Predictions of a model fitted to DFT for materials that may not exist (not simulated directly).

[ML-HSE06] MgSr3Si2Se11 [R-3c], Mg-on-Si antisite (remark: further charges may be stable): (0/−1) thermodynamic transition level above the valence band edge = 0.71 eV
[ML-HSE06] ordered InAs0.5P0.5 [R3m], Au-for-In substitution (remark: further charges may be stable): (0/−1) thermodynamic transition level above the valence band edge = 0.32 eV
[ML-HSE06] Ca2Lu2O5 [P21], O on Ca's site (remark: further charges may be stable): (0/−1) thermodynamic transition level above the valence band edge = 1.68 eV
[ML-r2SCAN with HSE06 band edges] Si2ON2 [Cmc21], C on O's site (remark: further charges may be stable): (0/−1) thermodynamic transition level above the valence band edge = 3.46 eV
[ML-HSE06] Ag2GeS3 [Cmc21], Ta on Ge's site (remark: further charges may be stable): (0/−1) thermodynamic transition level above the valence band edge = 1.48 eV
[ML-r2SCAN+rVV10 with HSE06 band edges] Cd2BeMgS4 [I-42m], Li-for-Mg substitution (remark: further charges may be stable): (0/−1) thermodynamic transition level above the valence band edge = 0.65 eV
[ML-r2SCAN with HSE06 band edges] Zn2SnSiN4 [Pmn21], Ni on Sn's site (remark: further charges may be stable): (0/−1) thermodynamic transition level above the valence band edge = 1.01 eV
[ML-PBE0] In2O3 [Ia-3], Mn on In's site (remark: further charges may be stable): (0/−1) thermodynamic transition level above the valence band edge = 2.45 eV
[ML-DD-RSH-CAM] ScTaO4 [Pnc2], interstitial H (remark: further charges may be stable): (0/−1) thermodynamic transition level above the valence band edge = 5.81 eV
[ML-r2SCAN+rVV10 with HSE06 band edges] InSb2S4Cl [C2/m], Sn-for-In substitution (remark: further charges may be stable): (0/−1) thermodynamic transition level above the valence band edge = 1.55 eV
[ML-r2SCAN with HSE06 band edges] In2MgSiP4 [I-42m], vacancy on the Si sublattice (remark: further charges may be stable): (0/−1) thermodynamic transition level above the valence band edge = 1.92 eV
[ML-r2SCAN with HSE06 band edges] ZnSb2F8 [P-1], F vacancy (remark: further charges may be stable): (0/−1) thermodynamic transition level above the valence band edge = 3.93 eV
[ML-r2SCAN+rVV10 with HSE06 band edges] Te2Se [P63mc], In on Se's site (remark: further charges may be stable): (0/−1) thermodynamic transition level above the valence band edge = 0.38 eV
[ML-r2SCAN+rVV10 with HSE06 band edges] Ag3AsS4 [P-43n], vacancy on the As sublattice (remark: further charges may be stable): (0/−1) thermodynamic transition level above the valence band edge = 1.04 eV
[ML-r2SCAN+rVV10 with HSE06 band edges] ZnCuAgSiTe4 [I-4], Al-for-Si substitution (remark: further charges may be stable): (0/−1) thermodynamic transition level above the valence band edge = 0.03 eV
[ML-r2SCAN+rVV10 with HSE06 band edges] ordered Hg0.5Cd0.5Te [P3m1], Ca-for-Cd substitution (remark: further charges may be stable): (0/−1) thermodynamic transition level above the valence band edge = 1.16 eV
[ML-HSE06] P2S7 [P2_1/c], As-for-S substitution (remark: further charges may be stable): (0/−1) thermodynamic transition level above the valence band edge = 2.01 eV
[ML-DD-RSH-CAM] zinc-blende AlN, Mg-for-Al substitution (remark: further charges may be stable): (0/−1) thermodynamic transition level above the valence band edge = 1.62 eV
[ML-DD-RSH-CAM] TiBa2S4 [P2_1/m], H in an interstitial position (remark: further charges may be stable): (0/−1) thermodynamic transition level above the valence band edge = 2.74 eV
[ML-r2SCAN with HSE06 band edges] SiSe2 [P21/c], Se vacancy (remark: further charges may be stable): (0/−1) thermodynamic transition level above the valence band edge = 2.72 eV
[ML-r2SCAN+rVV10 with HSE06 band edges] SnThCsP3 [Cmcm], N-for-P substitution (remark: further charges may be stable): (0/−1) thermodynamic transition level above the valence band edge = 1.41 eV
[ML-r2SCAN+rVV10 with HSE06 band edges] ZnAs2O4 [P21/c], Li on Zn's site (remark: further charges may be stable): (0/−1) thermodynamic transition level above the valence band edge = 1.23 eV
[ML-HSE06] double perovskite Ca3TeO6, N-for-O substitution (remark: further charges may be stable): (0/−1) thermodynamic transition level above the valence band edge = 2.55 eV
[ML-r2SCAN with HSE06 band edges] GaYO3 [I4/mmm], Y self-interstitial (remark: further charges may be stable): (0/−1) thermodynamic transition level above the valence band edge = 4.68 eV
[ML-DD-RSH-CAM] ZnCr4CuAs3Se12 [C2/c], Cu on Zn's site (remark: further charges may be stable): (0/−1) thermodynamic transition level above the valence band edge = 0.45 eV
[ML-HSE06] SnAg2Te2S [Cmc2_1], vacancy on the Sn sublattice (remark: further charges may be stable): (0/−1) thermodynamic transition level above the valence band edge = 0.33 eV
[ML-HSE06] Au3CuV2K2Se8 [C2/c], Se self-interstitial (remark: further charges may be stable): (0/−1) thermodynamic transition level above the valence band edge = 1.31 eV
[ML-HSE06] Mg2Ge [Fm-3m], Ni-for-Mg substitution (remark: further charges may be stable): (0/−1) thermodynamic transition level above the valence band edge = 0.18 eV
[ML-DD-RSH-CAM] Ba4Hf3O10 [I4/mmm], K on Ba's site (remark: further charges may be stable): (0/−1) thermodynamic transition level above the valence band edge = 1.62 eV
[ML-r2SCAN with HSE06 band edges] InGa2N3 [I-43m], Ni-for-Ga substitution (remark: further charges may be stable): (0/−1) thermodynamic transition level above the valence band edge = 1.59 eV
[ML-HSE06] CsDyS4 [P4/nbm], Br on S's site (remark: further charges may be stable; 4f levels left out): (0/−1) thermodynamic transition level above the valence band edge = 0.67 eV
[ML-r2SCAN with HSE06 band edges] SnAlLi [F-43m], vacancy on the Li sublattice (remark: further charges may be stable): (0/−1) thermodynamic transition level above the valence band edge = 0.01 eV